A fitted model's guesses.

Calculations on a (1 1 0)-oriented surface of AuCu₃ [Cmcm, No. 63] with ML-RPBE yield a RPBE adsorption energy of O of 1.27 eV.

With an ML model of the study of adsorption in HSE06+D4 (starting from r2SCAN's structures), we obtain for a (01-15)-oriented surface of C₂Hf₃N₂Ta [R-3m, No. 166] an adsorption energy of oxygen from HSE06 with the D4 dispersion correction of -1.49 eV.

With an ML model of the study of adsorption in HSE06+D4 (starting from r2SCAN+rVV10's structures), we obtain for a (2 1 0)-oriented surface of GeNiTa [Pnma, No. 62] an adsorption energy of sulfur from HSE06 with the D4 dispersion correction of -2.39 eV.

With ML-RPBE, we obtain for a (1 1 1)-oriented surface of ordered Mg₀.₅Zn₀.₅Pd [Fm-3m, No. 225] a RPBE adsorption energy of H of -0.18 eV.